Estimates from a network trained on simulations for real and hypothetical materials (not calculations):

[ML-r2SCAN+rVV10 with HSE06 band edges] Bi3O2S3 (No. 139), interstitial H (H_i), in the growth environment that most promotes this defect (remark: further charges may be stable): formation energy with Fermi level in mid gap = 0.8 eV
[ML-HSE06 hybrid DFT] SnZnCuO4 (No. 74): predicted band gap = 3.1 eV
[ML-HSE06 hybrid DFT] C30H40Cl2O2S2 (No. 2): predicted band gap = 3.7 eV
[ML-r2SCAN with HSE06 band edges] NbB2/Si (111) Schottky contact, with interfacial O (remark: this method failed a lab check): electron barrier = 0.5 eV